Estimates for ideal, clean interfaces

{"formula": "hafnium(0001) coating on indium tantalate (010)", "xc": "estimated r²SCAN+rVV10", "remark": "this method failed a lab check: a work of adhesion's change between two substrates", "interface separation energy [J m⁻²]": 3.33}